# Properties predicted by machine learning

Crystal, Space group, Functional, K [GPa]
Zr2Ta2Mn3Co7Ru2, No. 99, ML-r2SCAN meta-GGA, 191
Ba2SrAg3, No. 123, ML-r2SCAN meta-GGA, 27
In8O3P5, No. 166, ML-r2SCAN meta-GGA, 83
Ba4VCu3O9, No. 223, ML-r2SCAN meta-GGA, 120